# Predictions of a model fitted to DFT for known or invented materials (not calculations)

ML-r²SCAN run on Bi7Nb3O18 (space group C2/m, #12) finished: enthalpy of formation = -1.93 eV/atom
ML-r²SCAN run on Y2Pt4Zn3 (space group Cmce) finished: enthalpy of formation = -0.94 eV/atom
ML-r²SCAN run on NiPdTe2 (space group P-1) finished: enthalpy of formation = -0.25 eV/atom
ML-r2SCAN+rVV10 run on Cs5Ag3Pt2I6Cl6 (space group P-1, #2) finished: enthalpy of formation = -1.21 eV/atom
ML-r²SCAN run on Y2NiAu (space group Amm2) finished: enthalpy of formation = -0.64 eV/atom
ML-r²SCAN run on Ta5Nb4Au (space group P4/mmm, #123) finished: enthalpy of formation = -0.01 eV/atom
ML-r2SCAN+rVV10 run on Sr2SeS (space group I41/amd) finished: enthalpy of formation = -2.42 eV/atom
ML-r2SCAN+rVV10 run on K3YAc2Te6 (space group C2/m, #12) finished: enthalpy of formation = -1.72 eV/atom